Calculated results with some random noise added

{"compound": "α-Al2O3", "space_group": "R-3c", "system": "complex of substitutional hafnium on the aluminum sublattice and a vacancy on the oxygen site", "method": "approximate HSE06", "binding energy associated with Hf_Al(0) + v_O(0) → Hf_Al–v_O(0) [eV]": 1.86}
{"compound": "β-Ga2O3", "system": "C on the O site paired with a Sn atom occupying a Ga site", "method": "approximate HSE06", "remark": "C_O–Sn_Ga(+5) may not be converged", "binding energy of the +5 complex [eV]": -1.13}